# Approximate values from a learned model (not first-principles results)

[ML-DFT-PBEsol] Ca₃Mg₅NiPt₆ [No. 5]: bulk modulus = 92 GPa
[ML-DFT-r2SCAN] CuGa₅La [No. 123]: predicted band gap = 0.00 eV
[ML-DFT-r2SCAN] tin aluminum hafnium oxide glass (Sn₀.₅₁Al₀.₃₃Hf₀.₁₆O₁.₈₃₅) (remark: a learned potential made the glass): static dielectric constant = 13.6
[ML-r2SCAN+rVV10] BNNiOSr₂ [No. 129]: shear modulus = 66 GPa
[ML-r2SCAN+rVV10] amorphous Ge21P20Te52S7 (remark: a learned potential made the glass): density = 4.83 g/cm³
[ML-DFT-r2SCAN] AuZn₁₃ [No. 12], (201̄) slab: surface energy = 0.78 J/m2
[ML-DFT-r2SCAN] B₂ReTi₂ [No. 127], (110) slab: work function = 4.07 eV
[ML-DFT-r2SCAN] RuN3F2 [P-1]: electronic permittivity by r2SCAN = 3.12